Tl6IO6 [R-3] | ML-r2SCAN | estimated energy gap 1.6 eV
BaBiS2 [C2/m] | ML-r2SCAN+rVV10 | estimated energy gap 0.0 eV
Cu3Ba2KTe6 [Immm] | ML-r2SCAN+rVV10 | estimated energy gap 0.0 eV
Sr5Mn2Ga3Si4Ir4 [P3] | ML-r2SCAN | estimated energy gap 0.0 eV
ZrSnSe4 [Cmc21] | ML-vdW-DF3-opt2 | estimated energy gap 0.3 eV
ZnPtSi [F-43m] | ML-r2SCAN | estimated energy gap 0.0 eV
Ba3As4S9 [Pna21] | ML-r2SCAN | estimated energy gap 1.8 eV
C7H6ClNO [P21/c] | ML-r2SCAN+rVV10 | estimated energy gap 3.2 eV